Estimated by a model fitted to DFT

At the ML-r2SCAN+rVV10 level, V6C5 (0001) on a CdZnTe2 (100) [zincblende (110)] substrate (remark: this method failed a lab check: work of separation) shows a work of separation of 1.42 J m⁻².